Machine-learning estimates, not calculations

{"formula": "Bi2O2S(021)/Nd2O2Se(0001) interface", "xc": "surrogate r2SCAN+rVV10", "interface separation energy [J m⁻²]": 0.83}
{"formula": "LuIr2(111)/B6O(0001) interface", "xc": "surrogate r2SCAN+rVV10", "remark": "this method failed a lab check: work of separation", "interface separation energy [J m⁻²]": 4.81}
{"formula": "RuAs2(101)/NaBr(100) interface", "xc": "surrogate r2SCAN+rVV10", "interface separation energy [J m⁻²]": 0.34}
{"formula": "Fm-3m RbI(100) on Pca21 ZrO2(100)", "xc": "surrogate r2SCAN+rVV10", "interface separation energy [J m⁻²]": 0.45}
{"formula": "Th(100)/GdSb(100) interface", "xc": "surrogate r2SCAN+rVV10", "interface separation energy [J m⁻²]": 2.48}
{"formula": "V3Sb(110)/ferroelectric orthorhombic HfO2(110) interface", "xc": "surrogate r2SCAN+rVV10", "remark": "this method failed a lab check: work of separation", "interface separation energy [J m⁻²]": 3.13}
{"formula": "MgCu2(100)/Rh(111) interface", "xc": "surrogate r2SCAN+rVV10", "interface separation energy [J m⁻²]": 3.56}
{"formula": "Ti3Al(10-10)/IrGe(001) interface", "xc": "surrogate r2SCAN+rVV10", "interface separation energy [J m⁻²]": 4.03}
{"formula": "VTc(110)/ScSi(001) interface", "xc": "surrogate r2SCAN+rVV10", "interface separation energy [J m⁻²]": 3.6}
{"formula": "Y2BiO2(103)/VP(10-10) interface", "xc": "surrogate r2SCAN+rVV10", "interface separation energy [J m⁻²]": 1.06}
{"formula": "NbSb2(20-1)/InSe(0001) (P63/mmc) interface", "xc": "surrogate r2SCAN+rVV10", "remark": "this method failed a lab check: work of separation", "interface separation energy [J m⁻²]": 0.26}
{"formula": "YSi(001)/hexagonal Co(10-11) interface", "xc": "surrogate r2SCAN+rVV10", "interface separation energy [J m⁻²]": 2.84}